| crystal | space group | method | interband part of Im ε(ω) at a photon energy of 2 eV |
|---|---|---|---|
| hexagonal Nb$_{6}$RhSn$_{2}$ | #189 | ML-r²SCAN | 25.0 |
| hexagonal MgRh$_{2}$Ge | #194 | ML-r²SCAN | 18.0 |
| hexagonal Nb$_{16}$InPbSi$_{6}$C$_{8}$ | #187 | ML-r²SCAN | 20.8 |
| monoclinic Ag$_{5}$AuZn$_{4}$ | #12 | ML-r²SCAN | 10.8 |